Estimates, from a fitted model

For each compound: ML-estimated characteristic Debye temperature [kelvin]; ML-estimated formation enthalpy per atom [eV per atom]; ML-estimated thermal conductivity [W/(m K)]; ML-estimated microhardness [GPa]; ML-estimated incompressibility [GPa]
CaGeAs | 290 -0.74 10.7 4.27 52
Ti₅.₀₆₁Ge₂.₄₇₇Al₀.₄₅₂₈Zn₀.₀₀₉₂ | 460 -0.66 6.0 9.5 129
HoLiSi | 380 -0.65 2.99 4.78 65
chalcopyrite BeN₂Sn | 620 -0.49 24.8 13.3 171
cobalt thiogallate | 290 -0.85 4.81 3.99 43.4
CoAl₂ | 580 -0.40 32.0 7.8 131
LuNAg4 [F-43m] | 210 -0.25 15.1 2.82 108
Re₃As | 340 0.01 15.4 9.9 288